A fitted model's guesses for materials that may not exist

crystal  method  remark  Schottky barrier Φ_n [eV]
NbIr on β-Ga2O3(100)  ML-r²SCAN with HSE06 band edges  this method failed a lab check  0.34
Hf5Si3 contact to AlGaN2(10-10)  ML-r²SCAN with HSE06 band edges  this method failed a lab check  1.45